Estimated by a model fitted to DFT

Cmcm HfGe2(010) on Pm-3m LaZn(100) was studied in ML-r2SCAN+rVV10, where its work of separation equals 3.06 J/m².

Al (111) on a scheelite-structured BaWO₄ (001) substrate was studied in ML-r2SCAN+rVV10 (remark: this method failed a lab check: a work of adhesion's change between two substrates), where its work of separation equals 0.58 J/m².

Within ML-r2SCAN+rVV10, Pm-3m NbRh3(100) on P63/mmc Be(10-10) is found to have a work of separation of 4.81 J/m².

Within ML-r2SCAN+rVV10, cubic YZn (100) on A15 Nb₃Au (100) is found to have a work of separation of 3.54 J/m².

CrB-type TaB (010) on tetragonal InGaSb₂ (001) [zincblende (100)] was studied in ML-r2SCAN+rVV10 (remark: this method failed a lab check: work of separation), where its work of separation equals 3.13 J/m².

orthorhombic Pt₂Ge₃ (201) on tetragonal Ta₂Se (001) was studied in ML-r2SCAN+rVV10, where its work of separation equals 0.67 J/m².

Within ML-r2SCAN+rVV10, orthorhombic Cu₂SnTe₃ (010) on rhombohedral Ca₂PI (101̄4) (remark: this method failed a lab check: work of separation) is found to have a work of separation of 0.65 J/m².

Within ML-r2SCAN+rVV10, cubic HfB₁₂ (111) on hexagonal AcCl₃ (101̄0) (remark: this method failed a lab check: work of separation) is found to have a work of separation of 0.49 J/m².

Within ML-r2SCAN+rVV10, Fm-3m TiC(100) on P-421m BaS3(001) (remark: this method failed a lab check: work of separation) is found to have a work of separation of 1.06 J/m².

Within ML-r2SCAN+rVV10, hexagonal Re (0001) on cubic NdB₆ (111) is found to have a work of separation of 3.26 J/m².

monoclinic MoO₂ (100) on cubic PrB₆ (111) was studied in ML-r2SCAN+rVV10, where its work of separation equals 1.85 J/m².

Within ML-r2SCAN+rVV10, tetragonal YSi₂ (101) on fcc Cu (111) is found to have a work of separation of 2.41 J/m².